Estimated by a model fitted to DFT

Fm-3m SrSe(100) on Fm-3m PbS(100) was studied in estimated r2SCAN+rVV10, where its interfacial work of separation equals 0.9 J m⁻². Within estimated r2SCAN+rVV10, cubic YZn(111) deposited on tetragonal Cu$_{2}$CdSnTe$_{4}$(001) (remark: this method failed a lab check: work of separation) is found to have an interfacial work of separation of 2.37 J m⁻². cubic ZrB$_{12}$(100) deposited on tetragonal Hf$_{3}$Te$_{2}$(001) was studied in estimated r2SCAN+rVV10, where its interfacial work of separation equals 0.66 J m⁻². the fluorite-type CaF$_{2}$(111)/Al(001) interface was studied in estimated r2SCAN+rVV10 (remark: this method failed a lab check: a work of adhesion's change between two substrates), where its interfacial work of separation equals 0.3 J m⁻². Within estimated r2SCAN+rVV10, cubic FeNi$_{3}$(110) deposited on cubic YNi$_{2}$(111) is found to have an interfacial work of separation of 3.55 J m⁻². tetragonal Mo$_{2}$N(101) deposited on cubic V$_{3}$Sb(100) was studied in estimated r2SCAN+rVV10, where its interfacial work of separation equals 5.09 J m⁻². Within estimated r2SCAN+rVV10, Pm-3m Cu3Au(100) on P63/mmc Mg(0001) is found to have an interfacial work of separation of 2.55 J m⁻². Within estimated r2SCAN+rVV10, hexagonal Tc(10$\bar{1}$0) deposited on orthorhombic Ba$_{2}$ZnBi$_{2}$(010) (remark: this method failed a lab check: work of separation) is found to have an interfacial work of separation of 1.58 J m⁻². Within estimated r2SCAN+rVV10, Pt₂Si₃(0001) (P6₃/mmc) grown on RbLaS₂(0001) (R-3m) (remark: this method failed a lab check: work of separation) is found to have an interfacial work of separation of 0.3 J m⁻². Cmcm Hf3AlN(010) on I-42m Cu2ZnGeS4(110) was studied in estimated r2SCAN+rVV10 (remark: this method failed a lab check: work of separation), where its interfacial work of separation equals 3.04 J m⁻². Within estimated r2SCAN+rVV10, tetragonal BaTiO$_{3}$(110) deposited on tetragonal ZnCN$_{2}$(110) is found to have an interfacial work of separation of 0.88 J m⁻². Within estimated r2SCAN+rVV10, hexagonal YSi$_{2}$(11$\bar{2}$0) deposited on orthorhombic Y$_{3}$Ge$_{4}$(001) is found to have an interfacial work of separation of 1.49 J m⁻². cubic CoAl(110) deposited on tetragonal Sr$_{2}$Nb$_{5}$O$_{9}$(001) was studied in estimated r2SCAN+rVV10, where its interfacial work of separation equals 1.96 J m⁻². Within estimated r2SCAN+rVV10, F-43m GaSb(100) on P-4m2 CdZnTe2(112) [zincblende (110)] is found to have an interfacial work of separation of 0.51 J m⁻². monoclinic Co$_{2}$Al$_{9}$(001) deposited on tetragonal PbF$_{4}$(001) was studied in estimated r2SCAN+rVV10 (remark: this method failed a lab check: work of separation), where its interfacial work of separation equals 7.53 J m⁻². Within estimated r2SCAN+rVV10, cubic LuRh$_{2}$(111) deposited on cubic Rh(110) is found to have an interfacial work of separation of 4.3 J m⁻². tetragonal Ba$_{2}$Nb$_{5}$O$_{9}$(001) deposited on orthorhombic Nb$_{2}$C(201) was studied in estimated r2SCAN+rVV10, where its interfacial work of separation equals 2.88 J m⁻². Within estimated r2SCAN+rVV10, P6/mmm SrAg5(10-10) on I4/mmm WSi2(101) is found to have an interfacial work of separation of 1.95 J m⁻². Within estimated r2SCAN+rVV10, Cmcm ScSi(111) on Pm-3m LaAlO3(110) (remark: this method failed a lab check: work of separation) is found to have an interfacial work of separation of 1.53 J m⁻². Within estimated r2SCAN+rVV10, hexagonal NbB$_{2}$(0001) deposited on trigonal Ge$_{2}$As$_{2}$Te$_{5}$(0001) (remark: this method failed a lab check: work of separation) is found to have an interfacial work of separation of 2.14 J m⁻². Within estimated r2SCAN+rVV10, Fm-3m Rh2P(110) on P63/mmc LiO(11-20) (remark: this method failed a lab check: work of separation) is found to have an interfacial work of separation of 2.02 J m⁻². Within estimated r2SCAN+rVV10, orthorhombic SnS(100) deposited on trigonal Ac$_{2}$O$_{3}$(0001) is found to have an interfacial work of separation of 0.62 J m⁻². cubic HfW$_{2}$(110) deposited on cubic MgSe$_{2}$(110) was studied in estimated r2SCAN+rVV10 (remark: this method failed a lab check: work of separation), where its interfacial work of separation equals 3.63 J m⁻². hexagonal Mg(10$\bar{1}$1) deposited on TiO$_{2}$(100) [P4$_{2}$/mnm] was studied in estimated r2SCAN+rVV10 (remark: this method failed a lab check: work of separation), where its interfacial work of separation equals 1.41 J m⁻². orthorhombic Ni$_{2}$Si(100) deposited on cubic LaRu$_{2}$(110) was studied in estimated r2SCAN+rVV10, where its interfacial work of separation equals 4.16 J m⁻². cubic ScAs(100) deposited on cubic Al(100) was studied in estimated r2SCAN+rVV10, where its interfacial work of separation equals 1.27 J m⁻². Pnma HfSi(210) on I4/mmm In(110) was studied in estimated r2SCAN+rVV10, where its interfacial work of separation equals 1.48 J m⁻². Within estimated r2SCAN+rVV10, cubic ZnS(100) deposited on orthorhombic InPO$_{4}$(011) is found to have an interfacial work of separation of 1.4 J m⁻². Within estimated r2SCAN+rVV10, cubic Ni(100) deposited on orthorhombic CrB$_{4}$(101) is found to have an interfacial work of separation of 4.52 J m⁻². Within estimated r2SCAN+rVV10, the wolframite-type InTaO$_{4}$($\bar{1}$11)/Sc(0001) interface (remark: this method failed a lab check: a work of adhesion's change between two substrates) is found to have an interfacial work of separation of 3.7 J m⁻². Within estimated r2SCAN+rVV10, the Ga-ended 211 MAX-type Ti$_{2}$GaC(0001)/CuPd(110) interface (remark: this method has passed no lab check, and failed one on pairs that react) is found to have an interfacial work of separation of 3.61 J m⁻². Within estimated r2SCAN+rVV10, rhombohedral NaN$_{3}$(11$\bar{2}$0) deposited on cubic PbS(100) is found to have an interfacial work of separation of 0.29 J m⁻².